1. Ca₂Ge₃O₈ [C2/m, No. 12], lutetium on the germanium site (LuGe): ML-r²SCAN with HSE06 band edges (remark: further charges may be stable) (1-/0) acceptor level above the valence band 1.4 eV